Estimates, from a fitted model

# ML-estimated lattice parameter a [Å]; ML-estimated average atomic volume [Å³]; ML-estimated linear thermal expansion coefficient [×10⁻⁶ K⁻¹]; ML-estimated melting point T_m [K]; ML-estimated formation enthalpy [eV/atom]
TlAs3F18 (No. 147): 9.17 14.56 25.5 339 -2.10
Ba5V2Ta2O15 (P-3m1): 6.086 15.32 10.9 1905 -3.19
Gd0.29Er0.71VO4 (No. 141): 7.19 13.40 4.5 1962 -3.17
EuPt11 (No. 141): 8.29 16.48 7.6 1986 -0.22
CaHgC4Se4N4 (No. 82): 11.99 21.6 19.3 566 0.05
GaPd2Ge (No. 225): 6.75 14.88 16.8 1057 -0.54
CoSbN (P213): 5.652 13.44 10.3 1281 -0.02
Mg3CoAs8O16 (No. 227): 9.95 14.05 12.7 1026 -1.78
Ce3PtSn11 (P4/mmm): 5.123 26.2 15.5 1209 -0.58
Ge6In3Os4 (No. 139): 6.38 17.41 10.3 1345 -0.08
LaSb7O19 (No. 188): 7.64 12.75 6.6 1492 -1.80
Ta3Tl (No. 223): 5.339 18.51 7.1 1977 0.10
RuS1.33Se0.57 (No. 205): 5.698 15.48 7.6 1786 -0.67
K6GeO5 (I4mm): 8.95 19.27 25.9 1083 -1.74
Zr2Ni0.2Fe0.8 (No. 140): 7.13 18.95 11.1 1342 -0.23
Ir2Fe0.19Cr0.81Si (Fm-3m): 6.74 13.29 9.2 1798 -0.48
Ni2Mo3Nb0.5N0.5 (No. 213): 7.54 13.09 8.3 1877 -0.22
BaPd0.2Pt1.8 (No. 227): 8.58 20.9 12.6 1937 -0.82
Fe2.6Ni0.4Sn2S2 (R-3m): 6.113 16.35 14.9 1133 -0.36
Mo0.97Re0.03 (No. 229): 3.183 15.51 5.2 2834 -0.02
Nb0.5Ta0.5B1.99 (No. 191): 3.072 8.89 6.9 3285 -0.71
CdGa4Sb4S (R3m): 4.307 27.7 7.1 1030 -0.30
Yb2Ga12Cu (No. 125): 7.83 18.53 16.6 837 -0.32
EuGd (R-3m): 4.142 41.1 25.4 1212 -0.05